crystal & space group & functional & static relative permittivity \\
\hline
monoclinic AuTi2O10P2 & P2_1/c & ML-r2SCAN and HSE06 & 12.0 \\